Calculated results with some random noise added

With approximate DFT-HSE06, we obtain for a hafnium–hafnium defect pair (Hf_Y–Hf_Y) in cubic yttria (Ia-3) a binding energy (positive if they attract) (Hf_Y(+1) + Hf_Y(+1) → Hf_Y–Hf_Y(+2)) of 0.01 eV.